Formula & Symmetry & System & Method & Remark & Trap level E$_{t}$ − E$_{v}$ (0/+1) [eV] \\
\hline
InBa$_{3}$Se$_{4}$Br & I4/mcm, tetragonal & I$_{\mathrm{Se}}$ center & ML-r²SCAN+rVV10 with HSE06 band edges & further charges may be stable & 2.63 \\
ordered Mg$_{0.5}$Hg$_{0.5}$Se & Pmn2$_{1}$, orthorhombic & Hg$_{\mathrm{Se}}$ center & ML-r²SCAN with HSE06 band edges & further charges may be stable & 1.26 \\
C$_{7}$H$_{5}$N$_{3}$O & P2$_{1}$/c, monoclinic & O$_{\mathrm{i}}$ center & ML-r²SCAN with HSE06 band edges & further charges may be stable & 0.47 \\
B2Cu2S3Se & C2 & Cu-site Ho & ML-r²SCAN with HSE06 band edges & further charges may be stable; 4f levels left out & 1.76 \\
Hg$_{2}$MgS$_{3}$ & Imm2, orthorhombic & Co$_{\mathrm{Mg}}$ center & ML-r²SCAN+rVV10 with HSE06 band edges & further charges may be stable & 0.35 \\
AuAsO$_{4}$ & C2/c, monoclinic & Sb$_{\mathrm{As}}$ center & ML-r²SCAN with HSE06 band edges & further charges may be stable & 0.56 \\
SrBa$_{2}$O$_{3}$ & Immm, orthorhombic & Cr$_{\mathrm{Sr}}$ center & ML-r²SCAN with HSE06 band edges & further charges may be stable & 2.82 \\
BaTi$_{4}$O$_{9}$ (barium tetratitanate) & Pmmn, orthorhombic & Mn$_{\mathrm{Ti}}$ center & ML-r²SCAN with HSE06 band edges & further charges may be stable & 1.18 \\